Machine-learning estimates, not calculations

{"formula": "monoclinic ZrO2", "sg": "P21/c", "case": "P on Zr's site next to Sc on Zr's site", "xc": "surrogate DFT-HSE06", "remark": "shallow levels aren't counted", "(0/−2) CTL below the CBM [eV]": 0.93}
{"formula": "bixbyite In2O3", "sg": "Ia-3", "case": "S–vacancy complex (SO–VO)", "xc": "surrogate DFT-HSE06", "complex binding energy (energy cost of separating the pair) for neutral defects [eV]": 0.46}
{"formula": "rutile SnO2", "sg": "P42/mnm", "case": "F on O's site next to interstitial Ni", "xc": "surrogate DFT-HSE06", "complex binding energy (energy cost of separating the pair) for neutral defects [eV]": 0.27}
{"formula": "tetragonal SrTiO3", "case": "Li–Mg complex (LiSr–MgSr)", "xc": "ML-DFT-HSE06", "complex binding energy (energy cost of separating the pair) for neutral defects [eV]": 0.01}
{"formula": "diamond cubic Si", "sg": "Fd-3m", "case": "Zn on Si's site next to interstitial N", "xc": "ML-estimated DFT-HSE06", "complex binding energy (energy cost of separating the pair) for Zn(Si)^{×} + N(i)^{•} → (Zn(Si)-N(i))^{•} [eV]": 1.51}
{"formula": "α-Al2O3", "case": "Br–Mg complex (BrO–MgAl)", "xc": "estimated DFT-HSE06", "remark": "shallow levels aren't counted", "(+3/+2) CTL above the VBM [eV]": 0.16}
{"formula": "α-quartz GeO2", "sg": "P3121", "case": "Cu–Sr complex (CuGe–SrGe)", "xc": "ML-estimated DFT-HSE06", "remark": "shallow levels aren't counted", "(−4/−5) CTL below the CBM [eV]": 0.62}
{"formula": "diamond-cubic Ge", "case": "Ga–Pt complex (GaGe–PtGe)", "xc": "ML-DFT-HSE06", "complex binding energy (energy cost of separating the pair) for n-type limit, EF = Ec [eV]": -0.13}